Surrogate-model predictions

compound	method	remark	result
P-6m2 LiPd (10-11) on top of P6/mmm NbB$_{2}$ (10-11)	ML-r2SCAN+rVV10	-	ideal work of separation (W$_{sep}$) 2.53 J/m²
I-42d SiO2(001) on P-43m Cu3NbS4(100)	ML-r2SCAN+rVV10	-	ideal work of separation (W$_{sep}$) 0.78 J/m²
K (110) on rock salt-structured KBr (001)	ML-r2SCAN+rVV10	this method failed a lab check: a work of adhesion's change between two substrates	separation work 0.19 J/m²
Pm-3m YB$_{6}$ (110) on top of P3$_{1}$21 BaZnO$_{2}$ (0001)	ML-r2SCAN+rVV10	this method failed a lab check: work of separation	ideal work of separation (W$_{sep}$) 2.04 J/m²
Fd-3m LiZn (111) on top of I4/mmm Gd$_{2}$BiO$_{2}$ (101)	ML-r2SCAN+rVV10	-	ideal work of separation (W$_{sep}$) 1.29 J/m²
Fddd TiSi2(010) on P63/mmc Ti3AlC2(0001)	ML-r2SCAN+rVV10	-	ideal work of separation (W$_{sep}$) 3.78 J/m²
R-3m KHoS2(10-14) on F-43m AlSb(110)	ML-r2SCAN+rVV10	-	ideal work of separation (W$_{sep}$) 0.57 J/m²
Im-3m V (110) on top of I4/mcm Mo$_{5}$Si$_{3}$ (110)	ML-r2SCAN+rVV10	-	ideal work of separation (W$_{sep}$) 5.04 J/m²
Sn (100) on Al-terminated aluminium diboride-structured AlB$_{2}$ (0001)	ML-r2SCAN+rVV10	this method has passed no lab check, and failed one on pairs that react	separation work 1.23 J/m²
La (001) on orthorhombic perovskite-structured LaInO$_{3}$ (001)	ML-r2SCAN+rVV10	this method failed a lab check: a work of adhesion's change between two substrates	separation work 3.07 J/m²
Ca (111) on monazite-structured LaPO$_{4}$ (010)	ML-r2SCAN+rVV10	this method failed a lab check: a work of adhesion's change between two substrates	separation work 0.79 J/m²
I4/mmm NbGa$_{3}$ (112) on top of Fm-3m HoAs (100)	ML-r2SCAN+rVV10	-	ideal work of separation (W$_{sep}$) 1.51 J/m²
Cmcm HfGe$_{2}$ (021) on top of P6$_{3}$/mmc Ti (0001)	ML-r2SCAN+rVV10	-	ideal work of separation (W$_{sep}$) 3.75 J/m²
F-43m ZnS (111)A on top of Fd-3m Si (111)	ML-r2SCAN+rVV10	-	ideal work of separation (W$_{sep}$) 1.53 J/m²
Fddd RuGa$_{2}$ (001) on top of F-43m GaAs (100)	ML-r2SCAN+rVV10	-	ideal work of separation (W$_{sep}$) 1.8 J/m²
P6$_{3}$/mmc Zr (0001) on top of R-3c LaAlO$_{3}$ (0001)	ML-r2SCAN+rVV10	this method failed a lab check: work of separation	ideal work of separation (W$_{sep}$) 2.08 J/m²
P63/mmc Mg(0001) on Fd-3m YPt2(110)	ML-r2SCAN+rVV10	-	ideal work of separation (W$_{sep}$) 2.72 J/m²
Fm-3m VH$_{2}$ (110) on top of Fm-3m LaSe (100)	ML-r2SCAN+rVV10	-	ideal work of separation (W$_{sep}$) 1.84 J/m²
P6222 NbGe2(0001) on R-3m GeSb2Te4(0001)	ML-r2SCAN+rVV10	this method failed a lab check: work of separation	ideal work of separation (W$_{sep}$) 1.05 J/m²
Fd-3m LaRh2(110) on Fd-3m LaRu2(110)	ML-r2SCAN+rVV10	-	ideal work of separation (W$_{sep}$) 3.74 J/m²
P-6m2 NbN (10-10) on top of Fm-3m Cu (110)	ML-r2SCAN+rVV10	-	ideal work of separation (W$_{sep}$) 2.39 J/m²
Fm-3m Cu (111) on top of Fd-3m LaNi$_{2}$ (110)	ML-r2SCAN+rVV10	-	ideal work of separation (W$_{sep}$) 3.01 J/m²
P4/nmm TaMoN (001) on top of P-6m2 MoP (10-10)	ML-r2SCAN+rVV10	-	ideal work of separation (W$_{sep}$) 1.89 J/m²
Fm-3m Au (100) on top of Pnnm FeP$_{2}$ (001)	ML-r2SCAN+rVV10	this method failed a lab check: work of separation	ideal work of separation (W$_{sep}$) 2.28 J/m²
P-3m1 Ta$_{2}$C (10-10) on top of P-3m1 La$_{2}$O$_{2}$Se (01-11)	ML-r2SCAN+rVV10	this method failed a lab check: work of separation	ideal work of separation (W$_{sep}$) 1.87 J/m²
P4/mmm NbRu (101) on top of P4/nmm CuMnAs (100)	ML-r2SCAN+rVV10	-	ideal work of separation (W$_{sep}$) 3.37 J/m²
P6$_{3}$/mmc AuSn (10-10) on top of Fm-3m ThP (100)	ML-r2SCAN+rVV10	-	ideal work of separation (W$_{sep}$) 1.34 J/m²
I4/mcm CuAl$_{2}$ (110) on top of Fm-3m ZrN (100)	ML-r2SCAN+rVV10	-	ideal work of separation (W$_{sep}$) 1.94 J/m²
Im-3m V (110) on top of Pnma Co$_{2}$Si (001)	ML-r2SCAN+rVV10	-	ideal work of separation (W$_{sep}$) 5.35 J/m²
P63/mmc TiSe(10-10) on P-3m1 Co2AlSi2(11-20)	ML-r2SCAN+rVV10	-	ideal work of separation (W$_{sep}$) 1.71 J/m²
P6/mmm YSi2(10-11) on R3c ZnSnO3(11-20)	ML-r2SCAN+rVV10	this method failed a lab check: work of separation	ideal work of separation (W$_{sep}$) 1.87 J/m²
Pm-3m BaSnO3(110) on I-42d CuAlTe2(110)	ML-r2SCAN+rVV10	-	ideal work of separation (W$_{sep}$) 1.51 J/m²